Estimates for ideal, clean interfaces

Compound	Method	Remark	Work of separation W_sep [J m⁻²]
beryllium (10-10) on zirconium monosulfide (001)	surrogate r2SCAN+rVV10	-	1.84
TiTc (111) on thorium monotelluride (110)	surrogate r2SCAN+rVV10	-	3.2
cubic germanium telluride (110) on rubidium selenide (110)	surrogate r2SCAN+rVV10	-	0.55
Fm-3m Au(111) on R-3m NaYS2(0001)	surrogate r2SCAN+rVV10	this method failed a lab check: work of separation	0.51
chromium monoboride (021) on hafnium disulfide (0001)	surrogate r2SCAN+rVV10	this method failed a lab check: work of separation	1.98
P63/mmc Mo2GaC(0001) on Pnma NiSi(001)	surrogate r2SCAN+rVV10	-	4.26
zinc orthostannate (100) [spinel (110)] on silicon carbide (110) (F-43m)	surrogate r2SCAN+rVV10	-	2.92
Fd-3m ZnCr2O4(100) on Pnma LaAsTe(001)	surrogate r2SCAN+rVV10	-	1.83
dinickel boride (101) on magnesium pyrovanadate (001)	surrogate r2SCAN+rVV10	this method failed a lab check: work of separation	1.23
magnesium germanide (110) on Ca4Sb2O (001)	surrogate r2SCAN+rVV10	-	0.64
SrCuAs (10-10) on potassium chloride (100)	surrogate r2SCAN+rVV10	-	0.43
InGaO3 (10-12) on manganese(II) fluoride (110)	surrogate r2SCAN+rVV10	-	1.32
Immm Nb3B4(001) on Cmc21 MoP2(021)	surrogate r2SCAN+rVV10	-	3.75
titanium silicon carbide (0001) on neodymium aluminate (10-11)	surrogate r2SCAN+rVV10	this method failed a lab check: work of separation	2.16
Ag2BaGeS4 (001) on cadmium telluride (110)	surrogate r2SCAN+rVV10	-	0.4
ruthenium (10-10) on calcium zirconate (010)	surrogate r2SCAN+rVV10	this method failed a lab check: work of separation	1.91
protactinium nitride (100) on terbium nitride (100)	surrogate r2SCAN+rVV10	this method failed a lab check: work of separation	3.47
Nb4O5 (201) on V3Sn (111)	surrogate r2SCAN+rVV10	-	3.44
Im-3m Li(111) on Pm-3m FeNi3(100)	surrogate r2SCAN+rVV10	-	2.65
Fm-3m GeTe(100) on F-43m CdSe(110)	surrogate r2SCAN+rVV10	-	0.48
titanium digermanide (010) on silicon ditelluride (0001)	surrogate r2SCAN+rVV10	-	0.98
cadmium (0001) on beryllium selenide (110)	surrogate r2SCAN+rVV10	this method failed a lab check: work of separation	0.4
P6222 NbGe2(0001) on P63/mmc Cr2AlC(0001)	surrogate r2SCAN+rVV10	-	5.12
titanium monosilicide (001) on magnesium iodide (0001)	surrogate r2SCAN+rVV10	this method failed a lab check: work of separation	0.38